compound & symmetry & system & theory & remark & result \\
\hline
Ca$_{3}$SiO$_{5}$ (101) surface & I4/mcm & from the bulk band edges & ML-r2SCAN & - & ionization potential 5.5 eV \\
α-GaGeTe & - & - & ML-r²SCAN+D4 & without LO-TO splitting & highest zone-center phonon frequency 293 cm⁻¹ \\
SiGe (Ge fraction 0.625)–Zn$_{0.4375}$Cd$_{0.1875}$Mg$_{0.375}$S heterointerface, (001) orientation, at the in-plane lattice constant of Si$_{0.75}$Ge$_{0.25}$ & - & - & ML-HSE06 + spin-orbit coupling & this method failed a lab check & hole barrier from the first layer into the second 2.1 eV \\
silicon-tellurium-sulfur glass (38 at.% Si, 47 at.% Te and 15 at.% S) & - & - & ML-r²SCAN+rVV10 & a learned potential made the glass & density 3.8 g/cm³ \\